| Formula | Space group | Case | Functional | Remark | Result |
|---|---|---|---|---|---|
| amorphous Sn13Bi8Se79 | - | - | ML-r2SCAN+rVV10 | a learned potential made the glass | mass per unit volume 4.87 g/cm3 |
| ZnSe(110) covered by ScNi2 | - | - | ML-r2SCAN with HSE06 band edges | this method failed a lab check | electron Schottky barrier 0.56 eV |
| amorphous Ta49Ti18B17Hf16 oxide | - | - | ML-r2SCAN | a learned potential made the glass | dielectric constant κ (static) 16.8 |
| CdCu2GeO2S2 | No. 5 | (001) surface plane | ML-r2SCAN | - | ionisation energy 5.09 eV |
| LiErSe2 | R-3m | Li on Er's site | ML-r2SCAN+rVV10 with HSE06 band edges | further charges may be stable; 4f levels left out | (0/-) CTL above the VBM 0.22 eV |
| Bi2Ba2O2Se3 | No. 12 | vacant Se site, in the growth limit that most favours this defect | ML-r2SCAN with HSE06 band edges | further charges may be stable | defect formation energy with EF halfway between the VBM and CBM 0.85 eV |
| interface of Ge with AlxGa1−xAs (x = 0.5625) on a (001) Si0.75Ge0.25 substrate | - | - | ML-HSE06 + SOC | this method failed a lab check | band offset CBM(Al0.5625Ga0.4375As) − CBM(Ge) 0.01 eV |
| Ru(0001) on top of B-ended W2B(001) (CuAl2 structure) | - | - | ML-r2SCAN+rVV10 | this method failed a lab check | work of interfacial separation per unit area 5.20 J m⁻² |
| In2SrBa2O6 | No. 139 | - | ML-HSE06 | - | estimated band gap 2.16 eV |
| amorphous Co75Si11Cu14 | - | - | ML-r2SCAN | a learned potential made the glass | mass per unit volume 8.39 g/cm3 |
| orthorhombic BiVO4(010)/La2Si2O7(001) heterojunction | - | - | ML-r2SCAN+rVV10 with HSE06 band edges | - | band offset VBM(BiVO4) − VBM(La2Si2O7) 0.15 eV |
| InRh2Mg3 | No. 123 | - | ML-r2SCAN | - | formation energy -0.44 eV atom⁻¹ |
| CeZnAl | P-4m2 | (001) surface | ML-r2SCAN | - | ΔE_ads(H2O) at the r²SCAN level -0.70 eV |
| BaP2 | No. 14 | - | ML-r2SCAN | - | formation energy -0.99 eV atom⁻¹ |
| Mg4HfN4 | P-3 | - | ML-DD-r2SCANH with spin-orbit coupling | - | estimated band gap 3.02 eV |
| CrSbRh | P21/c | (001) surface | ML-RPBE | - | hydrogen adsorption energy calculated with the RPBE functional -0.15 eV |
| Y0.9La0.1O1.5/In2AsP heterojunction | - | - | ML-r2SCAN with hybrid band edges | a learned potential made the glass; this method failed a lab check | conduction band offset (Y0.9La0.1O1.5 minus In2AsP) 2.72 eV |
| AlGaN2(000-1) covered by Gd | - | - | ML-r2SCAN with HSE06 band edges | this method failed a lab check; 4f levels left out | electron Schottky barrier 1.56 eV |
| Zn3Y2SrCs2F16 | No. 166 | - | ML-r2SCAN | - | estimated band gap 5.72 eV |
| Ti3Bi6TeO18 | No. 1 | N substituting for O | ML-HSE06 | further charges may be stable | (0/-) CTL above the VBM 1.46 eV |
| LaCuO2(01-12)/LuPO4(100) | - | - | ML-r2SCAN+rVV10 | this method failed a lab check | interface separation energy 1.09 J m⁻² |
| Na2Ga2O3 | C2/m | - | ML-r2SCAN | - | static εr 8.3 |
| V3GeC | No. 63 | Ge–V antisite pair, charge: 0 | ML-r2SCAN | - | close anti-site pair energy 4.48 eV |
| Ti6Li2O13 | No. 12 | Cl substituting for O | ML-r2SCAN with HSE06 band edges | further charges may be stable | (+/0) CTL above the VBM 3.93 eV |